## monolayer arsenene on NiSi2(111)
ML-r²SCAN+rVV10 results
work of adhesion W_adh for rigid separation: 0.7 J m⁻²

## film of Fe₃Si(111) (Fm-3m) on Nd₂O₂Te(103) (I4/mmm)
ML-r²SCAN+rVV10 results
remark: this method failed a lab check
work of separation W_sep: 1.8 J m⁻²

## WAl2 (Fddd), (311) surface
ML-RPBE results
C adsorption energy (RPBE): 1.6 eV

## K₂Ba₆Si₄O₁₅ (P2/c), substitutional N impurity at the O site
ML-DD-RSH-CAM results
remark: further charges may be stable
(+1/0) donor level above the valence band: 1.9 eV

## MgHfIrPd (F-43m)
ML-DFT (r2SCAN) results
plasma energy: 5.8 eV

## Ge(110) with a Ti₂In₅ overlayer
ML-r²SCAN with HSE06 band edges results
remark: this method failed a lab check
n-type SBH: 0.6 eV

## Mn₄O₇ (P-1), (-111) surface plane
ML-r²SCAN+U+rVV10 results
ionization potential (IP): 6.4 eV

## BaPdNiSn₂ (I-4m2)
ML-DFT (r2SCAN) results
plasma energy: 4.5 eV